Neural-network predictions for known or invented materials

ML-r2SCAN+U shifted to the HSE06 gap run on C6H12CaMnO12 (Pmm2) finished: ν_d = 57
ML-r2SCAN+rVV10 shifted to the HSE06 gap run on Na6Li4MgBr8Cl4 (P2_1) finished: ν_d = 40
ML-r2SCAN+rVV10 shifted to the HSE06 gap run on TaSbF8 (Pnma) finished: ν_d = 45
ML-r2SCAN+rVV10 shifted to the HSE06 gap run on Sr3SeS2 (Immm) finished: ν_d = 17
ML-r2SCAN+rVV10 shifted to the HSE06 gap run on C9H9ClO3 (P2_1) finished: ν_d = 24
ML-r2SCAN+rVV10 shifted to the HSE06 gap run on C12H8TiN8 (P2_1) finished: ν_d = 10
ML-r2SCAN shifted to the HSE06 gap run on GaO(OH) (Pmn2_1) finished: ν_d = 57
ML-r2SCAN+U shifted to the HSE06 gap run on Ac3Al2PO9 (P-3m1) finished: ν_d = 33